## C1 Ge3 Nb5 (space group P63/mcm, hexagonal)
ML-DFT (r2SCAN) results
elastic modulus: 291 GPa

## InAsSe3O (space group P1)
ML-r²SCAN+rVV10 results
elastic modulus: 30 GPa

## ScZn7Ni15Rh8 (space group P-6m2)
ML-DFT (r2SCAN) results
elastic modulus: 198 GPa

## Al7 Cr7 O48 Pt1 Sb8 Tl1 (space group C2, monoclinic)
ML-r²SCAN+U results
elastic modulus: 294 GPa

## Gd1 Ge2 Pt1 (space group Cmcm, orthorhombic)
ML-DFT (r2SCAN) results
elastic modulus: 110 GPa

## Ca5 In1 Ru5 Sc4 Zr1 (space group P4/mmm, tetragonal)
ML-DFT (r2SCAN) results
elastic modulus: 76 GPa

## Ba1 Ga2 Ir2 (space group P4/nmm, tetragonal)
ML-DFT (r2SCAN) results
elastic modulus: 99 GPa

## Ag3 Te4 Ti1 (space group Cmmm, orthorhombic)
ML-r²SCAN+rVV10 results
elastic modulus: 48 GPa